However they are worded, all statements below give machine-learned estimates of the named method's results, not calculations or measurements. Some random noise has been added.

Next is a defect pair in 3C-SiC with Mo occupying one Si site next to Br occupying one C site, where surrogate HSE06 puts the pair binding strength (energy by which the neutral pair lies below its separate neutral constituents) at 2.19 eV.
For Cd occupying one Ti site immediately neighbouring B occupying one Sr site in tetragonal SrTiO3 (remark: all defects neutral), surrogate HSE06 gives the defect-pair binding energy as 3.05 eV.
The surrogate HSE06 value of the binding energy (cost of moving the two defects far apart, all species neutral) for a single Na adatom with Br on the S sublattice as its nearest neighbour in monolayer MoS2 is 0.8 eV.
We consider F at a site normally held by Sb as a nearest neighbour of Fe substituting for Ga in GaSb (F-43m), for which the surrogate HSE06 neutral-pair binding energy is 0.8 eV.
The neutral-pair binding energy (positive when the pair is more stable than its separate neutral parts) that surrogate HSE06 assigns to a single Nb interstitial paired with the Se_O substitutional defect at nearest-neighbour distance in CeO2 (Fm-3m) is about -0.4 eV.
Question: For one S atom in an interstitial position next to one Pd atom in place of a host Al atom in θ-Al2O3, what is the binding energy (neutral pair relative to its separate neutral parts, positive if bound) in surrogate HSE06? Answer: 2.2 eV.
Here the association energy (energy released on pairing, with all species neutral) for a complex of Cl at an interstitial site and the Sn-on-Si substitution at nearest-neighbour separation in 3C-SiC is given by surrogate HSE06 as 0.5 eV.
